Approximate values from a learned model for materials that may not exist.

crystal	method	remark	rigid work of separation [J/m^2]
interface between La₃Si and a-HfO₂, with 2 O/nm² at the interface	ML-r2SCAN	a learned potential made the glass	3.45
Ir3Ru on amorphous ZrO2	ML-r2SCAN	a learned potential made the glass	2.03
interface between crystalline MgFe and a-Al₂O₃, with 2 O/nm² at the interface	ML-r2SCAN	a learned potential made the glass	2.71
interface between Nb₃Pb and a-SiO₂	ML-r2SCAN	a learned potential made the glass	0.38
interface between YSb and a-ZrO₂	ML-r2SCAN	a learned potential made the glass	2.04
interface between largely disordered Cd and a-ZrO₂, with 2 O/nm² at the interface	ML-r2SCAN	a learned potential made the glass	2.21
interface between largely disordered AlPd and a-HfSiO₄, with 2 O/nm² at the interface	ML-r2SCAN	a learned potential made the glass	1.91
interface between Pt₃Sb and a-HfSiO₄, with 4.5 O/nm² at the interface	ML-r2SCAN	a learned potential made the glass	1.31
MoAl on amorphous HfO2	ML-r2SCAN	a learned potential made the glass	2.11
interface between crystalline Os₃Tc and a-HfO₂, with 4.5 O/nm² at the interface	ML-r2SCAN	a learned potential made the glass	1.97
interface between Sr₃Sb and a-Al₂O₃	ML-r2SCAN	a learned potential made the glass	2.39
interface between ZnTi and a-HfO₂	ML-r2SCAN	a learned potential made the glass	2.71
interface between crystalline Zr₃MoC₄ and a-Al₂O₃	ML-r2SCAN	a learned potential made the glass	1.41
interface between crystalline Ti₃ZrC₄ and a-ZrO₂	ML-r2SCAN	a learned potential made the glass	2.10
interface between largely disordered Ir₃W and a-ZrO₂, with 4.5 O/nm² at the interface	ML-r2SCAN	a learned potential made the glass	2.81
interface between crystalline VCo and a-Al₂O₃	ML-r2SCAN	a learned potential made the glass	2.90
interface between TiSi and a-HfO₂, with 2 O/nm² at the interface	ML-r2SCAN	a learned potential made the glass	2.99
interface between crystalline TaWC₂ and a-SiO₂	ML-r2SCAN	a learned potential made the glass	0.83
interface between La₃Al and a-ZrO₂	ML-r2SCAN	a learned potential made the glass	3.66
interface between largely disordered Ca₃Mo and a-HfO₂	ML-r2SCAN	a learned potential made the glass	3.42
interface between crystalline HfRuC₂ and a-Al₂O₃, with 4.5 O/nm² at the interface	ML-r2SCAN	a learned potential made the glass	2.61
interface between largely disordered Tl₃Ti and a-SiO₂	ML-r2SCAN	a learned potential made the glass	0.43
interface between Sr₃Cd and a-ZrO₂, with 7 O/nm² at the interface	ML-r2SCAN	a learned potential made the glass	3.23
interface between largely disordered AlIr and a-Al₂O₃, with 7 O/nm² at the interface	ML-r2SCAN	a learned potential made the glass	3.36
CrIr on amorphous SiO2	ML-r2SCAN	a learned potential made the glass	1.14
interface between Mg₃Ga and a-Al₂O₃	ML-r2SCAN	a learned potential made the glass	1.61
interface between Mo₃Nb and a-HfO₂, with 2 O/nm² at the interface	ML-r2SCAN	a learned potential made the glass	3.00
interface between crystalline PdRu and a-SiO₂	ML-r2SCAN	a learned potential made the glass	0.53
interface between crystalline Nb₃WC₄ and a-HfO₂	ML-r2SCAN	a learned potential made the glass	1.57
interface between LaTa and a-HfO₂, with 4.5 O/nm² at the interface	ML-r2SCAN	a learned potential made the glass	3.22
crystalline Tc on amorphous ZrO2	ML-r2SCAN	a learned potential made the glass	2.41
Ta3Si on amorphous ZrO2	ML-r2SCAN	a learned potential made the glass	2.90